Q: What does ML-r2SCAN+rVV10 give for hexagonal Sr2AgAsTe [P6_3/mmc]?
A: The cohesive energy E$_c$ is 3.87 eV atom⁻¹.

Q: What does ML-DFT-r2SCAN give for Zr$_2$Pd$_2$Mg$_2$GaAl [P$\bar{4}$m2]?
A: The cohesive energy E$_c$ is 4.28 eV atom⁻¹.

Task: estimate the ML-DFT-r2SCAN result for MgMn3Fe3Ge6 [P4mm].
Answer: cohesive energy E$_c$ 3.79 eV atom⁻¹

Q: What does ML-r2SCAN+rVV10 give for In$_2$Ga$_4$Te$_9$ [Cmc2$_1$]?
A: The cohesive energy E$_c$ is 3.05 eV atom⁻¹.

Task: estimate the ML-DFT-r2SCAN result for Cs2ZrW3O12 [P2/c].
Answer: cohesive energy E$_c$ 6.25 eV atom⁻¹

Task: estimate the ML-DFT-r2SCAN result for YAl2Sn [Cmcm].
Answer: cohesive energy E$_c$ 4.03 eV atom⁻¹

Task: estimate the ML-DFT-r2SCAN result for NaY$_2$Co$_7$C$_7$ [P$\bar{6}$m2].
Answer: cohesive energy E$_c$ 5.60 eV atom⁻¹

Q: What does ML-DFT-r2SCAN give for FeGa2 [Cmcm]?
A: The cohesive energy E$_c$ is 3.53 eV atom⁻¹.

Q: What does ML-r2SCAN+rVV10 give for Ge$_{15}$H$_{16}$S$_5$O$_3$ [P$\bar{1}$]?
A: The cohesive energy E$_c$ is 3.46 eV atom⁻¹.

Task: estimate the ML-DFT-r2SCAN result for SrPt3B [P-6m2].
Answer: cohesive energy E$_c$ 5.78 eV atom⁻¹

Q: What does ML-r2SCAN+rVV10 give for Al6AsSb5 [C2]?
A: The cohesive energy E$_c$ is 3.56 eV atom⁻¹.

Q: What does ML-DFT-r2SCAN give for Ta$_4$GeN$_2$As [P$\bar{6}$m2]?
A: The cohesive energy E$_c$ is 6.80 eV atom⁻¹.

Q: What does ML-DFT-r2SCAN give for HfPt$_5$In [P4/mmm]?
A: The cohesive energy E$_c$ is 6.14 eV atom⁻¹.

Task: estimate the ML-r2SCAN+rVV10 result for Sn$_5$O$_4$S [R3m].
Answer: cohesive energy E$_c$ 4.34 eV atom⁻¹

Task: estimate the ML-DFT-r2SCAN result for YMnPdCu [Amm2].
Answer: cohesive energy E$_c$ 4.25 eV atom⁻¹

Q: What does ML-r2SCAN+rVV10 give for KBiSnTe$_3$ [P3m1]?
A: The cohesive energy E$_c$ is 2.97 eV atom⁻¹.

Task: estimate the ML-DFT-r2SCAN result for Ca$_7$LaNi$_4$Co$_4$C$_8$ [Pmm2].
Answer: cohesive energy E$_c$ 5.10 eV atom⁻¹

Q: What does ML-DFT-r2SCAN give for ScInTe2 [R-3m]?
A: The cohesive energy E$_c$ is 3.74 eV atom⁻¹.

Task: estimate the ML-r2SCAN+rVV10 result for ThIH [P3m1].
Answer: cohesive energy E$_c$ 4.41 eV atom⁻¹

Q: What does ML-DFT-r2SCAN give for Ca$_5$Si$_2$N$_6$ [C2/m]?
A: The cohesive energy E$_c$ is 5.10 eV atom⁻¹.

Task: estimate the ML-DFT-r2SCAN result for CoIn$_2$AlO$_6$ [Amm2].
Answer: cohesive energy E$_c$ 5.04 eV atom⁻¹

Q: What does ML-r2SCAN+rVV10 give for MgAl$_3$SiN$_5$ [P2$_1$]?
A: The cohesive energy E$_c$ is 5.76 eV atom⁻¹.

Q: What does ML-DFT-r2SCAN give for MoSn$_3$ [P6$_3$/mmc]?
A: The cohesive energy E$_c$ is 3.72 eV atom⁻¹.

Q: What does ML-DFT-r2SCAN give for Pt$_2$Ag$_4$Cr$_3$ [P$\bar{1}$]?
A: The cohesive energy E$_c$ is 3.79 eV atom⁻¹.